* YGa6 contact on germanium(111): ML-r2SCAN with HSE06 band edges (remark: this method failed a lab check) n-SBH 0.41 eV
* gadolinium hexaboride contact on 3C-SiC(110): ML-r2SCAN with HSE06 band edges (remark: this method failed a lab check; 4f levels left out) n-SBH 0.63 eV